Estimates, from a fitted model

# ML-estimated heat of formation [eV per atom]; ML-estimated Young's modulus [GPa]; ML-estimated thermal conductivity k [W/(m K)]; ML-estimated volume per atom [Å^3]
LiIO2F2 = -1.5 39 0.9 13.7
Cd$_2$SeO$_5$ = -1.2 64 2.5 14.2
SiSe = -0.43 43 7.0 24
SbI (C2/m, #12) = -0.21 21 1.0 37
Cs$_2$H$_2$MoO$_5$ (P2$_1$, #4) = -1.8 24 1.0 18.0
RbFe(SO$_4$)$_2$ (C2/m, #12) = -1.8 61 3.2 14.2
CdO$_2$ = -0.8 110 5.7 12.4
Rb9Ag5SeO9 = -1.1 28 0.79 24
CeN2 = -1.3 220 11 13.0
Sb$_2$W$_5$ (C2, #5) = 0.16 180 12 17.5
B$_5$Si$_3$ = -0.11 300 44 10.8
Tl$_2$CrS$_4$ = -0.48 25 0.8 25
Ti$_2$Co$_3$Si = -0.59 280 15 12.5
CuTbNO (P21/m) = -1.8 150 4.6 13.2
Fe6IrO12 = -1.5 200 8.0 10.3
Sb$_4$H$_4$ (Pmna, #53) = 0.18 23 8.0 19.9
NaEuF$_4$ (P$\bar{6}$, #174) = -3.8 80 3.1 13.1
Zr$_5$Ga$_3$ (P6$_3$/mcm, #193) = -0.58 160 5.2 20
Sr$_6$Ge$_3$Mo$_2$N$_{12}$ = -0.8 120 3.3 15.2
YbIn2 = -0.50 73 10 26
Ag$_2$Se$_3$ = -0.07 30 0.67 23
Cr2Sb2Mo3Ni3O20 = -1.8 170 3.2 11.2
Mn3Al2 (Pnma) = -0.25 180 13 13.6
GeO6Sb2 (Cc) = -1.7 140 5.2 12.7
Se$_3$Zr$_{0.5}$Hf$_{0.5}$ = -1.3 57 2.2 23
Br5Te3 = -0.36 20 0.78 34
TeRu = -0.25 140 17 19.2
S$_2$Eu = -1.8 80 2.5 22
Ce$_2$Br$_6$O$_{19}$ = -0.67 42 1.6 15.4
CeBr$_4$O$_{12}$ = -0.52 37 1.6 15.6
NdSbO$_4$ (P2$_1$/c, #14) = -2.7 160 4.8 13.4
Nb5B3 = -0.65 420 78 12.9